an ML model of a learned potential predicts that glassy AlSiTiON (19.9 at.% Al, 18.3 at.% Si, 1.6 at.% Ti, 40.9 at.% O and 19.2 at.% N) has a ρ of 2.8 g/cc.
an ML model of a learned potential predicts that glassy SiAlYON (21 at.% Si, 14.9 at.% Al, 2.3 at.% Y, 49.4 at.% O and 12.3 at.% N) has a ρ of 2.8 g/cc.
an ML model of a learned potential predicts that glassy Ge–Sb–S (44 at.% Ge, 5 at.% Sb and 51 at.% S) has a ρ of 3.6 g/cc.
an ML model of a learned potential predicts that amorphous Si78Dy22 oxide has a ρ of 3.1 g/cc.